Surrogate-model predictions for materials that may not exist.

Within ML-HSE06 + spin-orbit coupling, the InGaAs (In content 31.25%)–In0.0625Ga0.9375P0.625Sb0.375 heterointerface, (001) orientation, at the in-plane lattice constant of GaAs (remark: this method failed a lab check) is found to have a conduction band offset Ec(In0.0625Ga0.9375P0.625Sb0.375) − Ec(In0.3125Ga0.6875As) of 0.7 eV.

A Cl substitutional on O (Cl_O) in Zr3SiO8 (I-42m) (growth conditions giving the lowest defect formation energy) was studied in ML-r2SCAN with HSE06 band edges (remark: further charges may be stable), where its energy of defect formation with the Fermi level at the gap centre equals 0.9 eV.

Within ML-r²SCAN, Sr2AgBiO6 (R-3c) is found to have an estimated energy band gap of 1.0 eV.

Within ML-r2SCAN+rVV10 with HSE06 band edges, a Mg substitutional on In (Mg_In) in In2TeSe2 (Cc) (remark: further charges may be stable) is found to have a (0/1-) charge transition level above the VBM of 0.2 eV.